Output of a DFT surrogate for possibly hypothetical materials (not first-principles results)

face-centered cubic Pd, Fe in dilute solid solution by ML-r²SCAN → solution energy relative to the elemental solute -0.8 eV
amorphous La-Ta-Hf-O (cation ratio La:Ta:Hf = 50:44:6) by ML-r²SCAN+rVV10 (remark: a learned potential made the glass) → gravimetric density 7.3 g/cc